Values estimated by a neural network

According to ML-r2SCAN+rVV10 with HSE06 band edges, 1L MoSi2N4 on an Al(111) electrode (remark: this method failed a lab check) has a Schottky barrier height for electrons of 0.2 eV. At the ML-HSE06 hybrid DFT level, Rb10Mg10As5P3N2 (Cmce) shows an estimated band-gap energy of 1.9 eV.